Rough figures, taken from calculations and perturbed at random

At the approximate HSE06 level, Pd migration by the interstitial mechanism in YOF [R-3m] (rhombohedral, charge +2) (remark: In r2SCAN the search met a form with two or more host atoms on other elements' sites, 2.6 eV under the path's top; The r2SCAN search in 96 sites also met a path whose top is at only about 2.2 eV) shows an activation energy for migration (within the (0 0 1) plane) of 2.7 eV.

According to approximate HSE06, K atom at an interstitial site in the +1 charge state in orthorhombic YF3 has a migration barrier (along [0 1 0]) of 0.35 eV.

According to approximate r2SCAN, Sn in interstitial configuration in the +4 charge state in wurtzite GaN (remark: In r2SCAN a form with the displaced host atom further from the guest, or the host further rearranged, lies up to 0.5 eV below the lowest compact form) has a migration barrier (within the (0 0 1) plane) of 1.67 eV.

According to approximate r2SCAN, the interstitial B atom in charge state -1 in C [Fd-3m] (diamond-cubic, unpaired electrons: 2) has a migration barrier (in all three dimensions) of 3.66 eV.

According to approximate HSE06, P migration by the interstitial mechanism in CaF2 [Fm-3m] (fluorite-type, charge -1) has an activation energy for migration (within the (1 1 1) plane) of 0.28 eV.

According to approximate HSE06, Sb on interstitial sites [+3] in LiTaO3 (rhombohedral) has a migration barrier (within the (0 0 1) plane) of 4.48 eV.

According to approximate r2SCAN, Si on the Hf site paired with a Hf vacancy [-4] in HfO2 [Pca21] (polar orthorhombic) has a hopping barrier for long-range diffusion (along [1 0 0]) of 3.56 eV.

According to approximate r2SCAN, the Mg_Mo-V_Mo pair in bcc Mo has a migration energy (in all three dimensions) of 1.71 eV.

According to approximate r2SCAN, Sn-site Ga with an adjacent Sn vacancy [-5] in rutile SnO2 (remark: r2SCAN's barrier changed by -0.32 eV from the smaller supercell to the larger, so it may not be converged in the cell's size; The guest and the vacancy have formal charges of one sign, so they may repel, and be kept together only by the definition) has a long-range migration barrier (along [0 0 1]) of 2.06 eV.

According to approximate r2SCAN, N migration by the interstitial mechanism in TiO2 [I41/amd] (anatase, charge +3) has a migration barrier (in all three dimensions) of 1.46 eV.

At the approximate r2SCAN level, the interstitial S atom, q = -2 in α-quartz SiO2 shows a kinetic barrier to long-range diffusion (along [0 0 1]) of 0.36 eV.

At the approximate r2SCAN level, the -3 state of N on interstitial sites in tetragonal ZrO2 (remark: With this defect the whole of the smaller supercell can distort from the tetragonal structure, and fall in r2SCAN by 1.6 eV; The lowest form's or the saddle's largest moves, in the smaller cell and then in HSE06, add up to over 0.8 Å, so HSE06's value is less sure) shows a migration barrier (in all three dimensions) of 1.17 eV.

At the approximate r2SCAN level, Sn on interstitial sites, q = 0 in hafnon, HfSiO4 (remark: The lowest form's or the saddle's largest moves, in the smaller cell and then in HSE06, add up to over 0.8 Å, so HSE06's value is less sure) shows a migration enthalpy (along [0 0 1]) of 0.11 eV.

At the approximate HSE06 level, interstitially diffusing Mg in the +2 charge state in θ-Al2O3 shows a kinetic barrier to long-range diffusion (along [0 1 0]) of 0.41 eV.

At the approximate HSE06 level, the interstitial Be atom in the +2 charge state in Y3Al5O12 [Ia-3d] (garnet) shows a hopping barrier for long-range diffusion (in all three dimensions) of 0.73 eV.